Properties predicted by machine learning for real and hypothetical materials (not first-principles results)

When a neutral Sb vacancy in Mn5OSb4 (Immm) (Sb-rich) is calculated with ML-r²SCAN, the formation enthalpy is 1.21 eV. When a neutral La vacancy in La10Sn3Te3 (P-62m) (La-rich) is calculated with ML-r²SCAN, the formation enthalpy is 1.05 eV. When a neutral aluminum vacancy (V_Al) in YNiAl2 (Cmcm) (under aluminum-rich conditions) is calculated with ML-r²SCAN, the formation enthalpy is 2.93 eV. When a neutral O vacancy in Cd3TeO6 (R3) (O-rich) is calculated with ML-r²SCAN, the formation enthalpy is 2.72 eV. When a neutral phosphorus vacancy (V_P) in Be2Sn2As3P (C2) (under phosphorus-rich conditions) is calculated with ML-r²SCAN, the formation enthalpy is 2.31 eV. We ran ML-r2SCAN+rVV10 on a neutral nitrogen vacancy (V_N) in Ga2AlN3 (I-4m2) (under nitrogen-rich conditions) and found that its formation enthalpy is 4.53 eV. We ran ML-r2SCAN+rVV10 on a neutral tellurium vacancy (V_Te) in CsY2CuTeSe3 (P3m1) (under tellurium-rich conditions) and found that its formation enthalpy is 3.40 eV. When a neutral palladium vacancy (V_Pd) in PdAsSe (Pbcn) (under palladium-rich conditions) is calculated with ML-r2SCAN+rVV10, the formation enthalpy is 1.94 eV.